Machine-learning estimates, not calculations

Task: estimate the ML-predicted r2SCAN result for the I_Si–V_Si complex carrying total charge -1 in SiC (3C).
Answer: migration energy 4.61 eV

Q: What does surrogate HSE06 give for a nearest-neighbor pair of interstitial Cu and a V_O vacancy in monoclinic HfO2?
A: The binding energy (positive if they attract) (v_O(0) + Cu_i(-1) → v_O–Cu_i(-1)) is 1.49 eV.